The following values are all machine-learning estimates of the named functional's results, rather than calculations or measurements. Some random noise has been added.

Density functional theory with ML-HSE06 puts the defect-pair binding energy for HfSiO4 containing Mg substituting for Hf and C on the O sublattice as nearest neighbours (remark: all defects neutral) at about 3.0 eV.
Our ML-r2SCAN estimate of the segregation energy per atom (most stable interface position minus a position inside the semiconductor) for an interface between ScPd3 and Si(111) containing H at an interstitial site (remark: an idealized interface) is -0.82 eV.
The ML-r2SCAN value of the segregation energy (final minus initial energy as the dopant leaves the semiconductor interior for the best interface site) for interstitial Ni at the buried interface of RhGe (MnP type)-covered Ge(001) (remark: an idealized interface) is -1.79 eV.
In the case of a single Pd interstitial at the interface between RuO2 and SiGe(001) (remark: an idealized interface), the segregation energy per dopant atom from ML-r2SCAN is -1.9 eV.
Question: For an overlayer of Ta(110) on In2O3(110) (bixbyite structure) with H at 13.8 atoms per nm² at the buried interface (remark: this method failed a lab check: a work of adhesion's change between two substrates), what is the film-substrate work of separation (including relaxation, with the impurity remaining on the surface where it is more stable) in ML-r2SCAN+rVV10? Answer: about 1.6 J/m2.
The ML-r2SCAN result for the interfacial segregation energy of Sb on the Si sublattice at the SiGe(110) face beneath a layer of V3Ge (remark: an idealized interface) is -1.10 eV.
Within ML-r2SCAN+rVV10, the relaxed separation energy per unit area for Ni(111) on rutile-type IrO2(110) with Ti at an areal density of 8.8 nm^-2 trapped beneath the film (remark: this method has passed no lab check, and failed one on pairs that react) comes to 3.3 J/m².
Applied to the centre in Ga2O3 (C2/m) resulting from the capture of interstitial Zr by the V_O defect, ML-HSE06 gives the pair binding energy (energy of the isolated neutral defects minus that of the neutral pair) as 0.70 eV.
For the association energy (energy released on pairing, with all species neutral) for the nearest-neighbour configuration of a substitutional Mn atom and Sn substituting for Ge in Ge (Fd-3m), the ML-HSE06 value is about -0.11 eV.
The ML-HSE06 data give the neutral-pair binding energy for the nearest-neighbour pair of one S atom in place of a host O atom and Se substituting for O in HfSiO4 as -0.1 eV.
For a system consisting of As on the Si sublattice with one Ta atom in place of a host Si atom as its nearest neighbour in SiGe, the ML-HSE06 complex binding energy (sum of the two neutral formation energies minus that of the neutral pair) is 0.5 eV.
The ML-r2SCAN result for the segregation energy per dopant atom of a single vanadium interstitial where IrO2 (rutile type) meets Si(111) (remark: an idealized interface) is -1.9 eV.
Evaluating the relaxed separation work for the Ru(0001)/rhombohedral perovskite-type LaAlO3(10-10) stack with an amount of S equivalent to 0.46 ML between the layers (remark: this method failed a lab check: a work of adhesion's change between two substrates) with ML-r2SCAN+rVV10 gives 0.6 J/m².
The value we adopt for the ML-HSE06 pair stabilization energy (energy saved by combining two neutral defects into a neutral complex) of bixbyite Sc2O3 containing Fe occupying one Sc site and F substituting for O as nearest neighbours is 1.3 eV.
If ML-HSE06 is used for β-Si3N4 with interstitial Nb sitting right next to one Na atom in place of a host Si atom, the resulting binding energy (energy released when two neutral defects form a neutral pair) is 6.3 eV.
Entry for Pt substituting for W paired with a single Si atom replacing W at nearest-neighbour distance in monolayer WSe2: ML-HSE06 neutral binding energy (referenced to the two isolated neutral defects, positive if pairing is favoured) = 1.6 eV.
